Values estimated by a neural network for materials that may not exist.

ML-r2SCAN+rVV10 gives orthorhombic Ca5Te4 (space group Cmce) a density of 4.03 g/cm³.